All values below are estimates from a machine-learned model of what the named method would give, not calculations or measurements. Some random noise has been added.

The estimated HSE06 data give the attachment energy (one extra neutral interstitial joining a neutral cluster, positive if bound) for the complex formed when interstitial Ru joins the P3V cluster in Ge as about 3.99 eV.
This section concerns an interface holding 4.1 H atoms per square nanometre between Ag(001) and V-ended cubic perovskite-type SrVO3(001) (remark: this method has passed no lab check, and failed one on pairs that react), whose relaxed work of adhesion in estimated r2SCAN+rVV10 is 0.99 J/m2.
The value we adopt for the estimated r2SCAN segregation energy per dopant atom of the Ni_i defect sitting between the Hf2Au (relaxed from COD 1510176) film and the Si(110) surface (remark: an idealized interface) is -1.9 eV.
With the estimated r2SCAN functional, the segregation energy (negative when the best interface site is more stable than a site inside the semiconductor) for P occupying one Si site at an interface site in the Er5Si3 (Mn5Si3 type)/Si(111) stack (remark: an idealized interface) works out to -2.1 eV.
As for the Hf interstitial attached to a vacancy with one Te on neighbouring lattice sites in germanium, the attachment energy (one extra neutral interstitial joining a neutral cluster, positive if bound) with estimated HSE06 comes out at 2.6 eV.
With exchange and correlation described by estimated r2SCAN, the segregation energy per atom (most stable interface position minus a position inside the semiconductor) for the ZrSi (FeB type)/Si(110) heterointerface hosting P on the Si sublattice (remark: an idealized interface) is -0.7 eV.
For the Cr(110)/Fe2P-type Pd2Si(10-11) stack with 12.9 F atoms per square nanometre between the layers (remark: not checked against measurements), the relaxed work of separation (cost per unit area of detaching the film, with the impurity on the more favourable face) at the estimated r2SCAN level of theory is about 0.3 J/m².
We consider a substitutional N atom at the interface that Si(110) forms with PtAl2 (remark: an idealized interface), for which the estimated r2SCAN best-site segregation energy is -2.7 eV.
In the case of an empty O lattice site adjacent to a single Te atom replacing O in zircon, ZrSiO4, the binding energy (separated minus paired, all defects neutral) from estimated HSE06 is about 1.3 eV.
Note on one O atom in place of a host Ge atom with one Mo atom in an interstitial position as its nearest neighbour in Ge (Fd-3m): binding energy (separated minus paired, all defects neutral) with estimated HSE06 is about 2.8 eV.
[estimated HSE06] The binding energy (drop in energy from two distant neutral defects to one neutral pair) for a pair of adjacent defects in germanium comprising substitutional Hf and one Nb atom in place of a host Ge atom is 1.9 eV.
Estimated r2SCAN predicts the minimum segregation energy (interface minus semiconductor interior, at the most favourable site) for Zn at an interstitial site placed at the CoSi-on-Ge(111) interface (remark: an idealized interface) to be about -1.77 eV.
Note that the estimated r2SCAN+rVV10 work of separation for Cu(001)/MgB2(10-11) (aluminium diboride structure) with 7.4e14 Cl atoms per square centimetre between film and substrate (remark: this method has passed no lab check, and failed one on pairs that react) is 0.40 J/m².
The estimated r2SCAN result for the interfacial work of separation (both surfaces relaxed, impurity retained by the one that binds it more strongly) of VN(110) (rock salt structure) covered first with 8.4 O atoms per square nanometre and then with Cr(110) (remark: not checked against measurements) is 1.7 J/m².
The short answer is that the estimated HSE06 pair stabilization energy (energy saved by combining two neutral defects into a neutral complex) for a single Mn interstitial as a nearest neighbour of substitutional As on the Sb site in zinc-blende GaSb is 0.3 eV.
The estimated HSE06 number for the association energy (energy released on pairing, with all species neutral) of the Cl_i defect paired with Si at a site normally held by O at nearest-neighbour distance in wurtzite BeO is about 5.4 eV.
Using estimated r2SCAN+rVV10, we find that the impurity-modified work of separation for V(110)/fluorite-type NiSi2(110) with O impurities at 7.3e14 cm⁻² between film and substrate (remark: this method has passed no lab check, and failed one on pairs that react) is 1.4 J/m2.
